compound & space group & case & method & result \\
\hline
SiAs2O7 & Pa-3 & - & ML-r2SCAN meta-GGA & average LO phonon energy 85 meV \\
PtLaMgSi3 & Fmmm & - & ML-r2SCAN meta-GGA & imaginary dielectric function ε_2 (interband only) at 3 eV 16 \\
NdRbSe2 & R-3m & temp. 300 K & ML-r²SCAN+rVV10 & κ_L at 100 nm grain size 2.5 W m⁻¹ K⁻¹ \\
BiMg6Pu3Y2Se6O6 & P4mm & - & ML-r2SCAN meta-GGA & magnetic polarization J 0.31 T \\